Machine-learning estimates, not calculations

beta-Ga2O3 [C2/m], Sc-on-Ga substitution paired with As at a site normally held by Ga at nearest-neighbour distance by estimated HSE06 → stabilization energy of the pair in As_Ga(+2) + Sc_Ga(0) → As_Ga–Sc_Ga(+2) 0.1 eV
monoclinic HfO2, La occupying one Hf site in the first coordination shell of the Cr interstitial by ML-estimated HSE06 → binding energy for E_F pinned at mid-gap 0.74 eV
alpha-quartz SiO2 [P3221], vacancy of Si next to interstitial Cu by estimated HSE06 → energy lowering upon pairing, v_Si(-4) + Cu_i(+1) → v_Si–Cu_i(-3) 5.4 eV
corundum (Al2O3), complex of a C_O substitution and tellurium in place of one oxygen atom by ML-HSE06 → binding energy of the complex formed via C_O(+2) + Te_O(0) → C_O–Te_O(+2) 2.61 eV
silicon, Te at a site normally held by Si adjacent to an interstitial Fe atom by ML-estimated HSE06 → binding energy associated with Te_Si(0) + Fe_i(0) → Te_Si–Fe_i(0) 0.43 eV
wurtzite AlN, Hf-on-Al substitution as a nearest neighbour of P substituting for Al by ML-estimated HSE06 → binding energy (Fermi level at the valence band's top) -0.93 eV
monoclinic ZrO2 [P21/c], La_Zr-Be_i complex by ML-predicted HSE06 → binding energy when E_F lies at the conduction band's bottom 0.1 eV
wurtzite GaN, nearest-neighbour pair of the Y_Ga substitutional defect and I substituting for N by estimated HSE06 → charge-conserving binding energy for I_N(+2) + Y_Ga(0) → I_N–Y_Ga(+2) 0.15 eV
diamond, Fe_i-Fe_i complex by surrogate HSE06 → neutral binding energy 1.87 eV
beta-Si3N4 [P63/m], Sn_Si-V_N complex by surrogate HSE06 → binding energy when E_F lies at mid-gap 2.13 eV
h-BN, nearest-neighbor pair of Ta at a B site and N replacing a B atom by surrogate HSE06 → complex binding energy for total charge -2 2.48 eV
CuAu-I ordered InGaAs2, C on Ga's site next to Ca on In's site, an ordered alloy by surrogate HSE06 → binding energy (positive if they attract) (C_Ga(+1) + Ca_In(-1) → C_Ga–Ca_In(0)) 0.55 eV
rutile (TiO2), one La atom in place of a host Ti atom and one Nb atom in place of a host Ti atom side by side by ML-predicted HSE06 → complex binding energy with E_F at mid-gap 0.02 eV
Hf0.5Zr0.5O2 in hafnia's polar orthorhombic form, with Hf and Zr in alternate (001) planes, Ba on Hf's site next to Ta on Hf's site by ML-HSE06 → energy released by the reaction Ba_Hf(-2) + Ta_Hf(0) → Ba_Hf–Ta_Hf(-2) 0.18 eV